Sr2YSbO6 (P21/c, No. 14), In atom occupying an O lattice site; ML-DD-RSH-CAM (remark: further charges may be stable); transition level above valence band (+1/0) 4.92 eV
La4ZnTe3 (Pm-3m, No. 221); ML-r2SCAN+rVV10; estimated band gap 0.00 eV
amorphous Si24.7Mg10.8B7.8O26.1N30.6; ML-r2SCAN+rVV10 (remark: a learned potential made the glass); formation energy -1.86 eV/atom
single-layer WSSe (S side down) contacted by Y(0001); ML-r2SCAN+rVV10 with HSE06 band edges (remark: this method failed a lab check); electron barrier 0.61 eV
Pd9Bi2Sb (P4/mmm, No. 123); ML-PBEsol+SOC; resistivity at 300 K 47 μΩ cm
Ag2HgGeTe2S2 (C2, No. 5), F atom occupying a Te lattice site; ML-r2SCAN+rVV10 with HSE06 band edges (remark: further charges may be stable); transition level above valence band (+1/0) 0.87 eV
Mn9Zn15Cu6Rh5Au (C2); ML-DFT (r2SCAN); plasma frequency 3.36 eV
PbZn2O4 (P4122), interstitial Pb; ML-hybrid DFT (HSE06) (remark: further charges may be stable); transition level above valence band (+1/0) 1.97 eV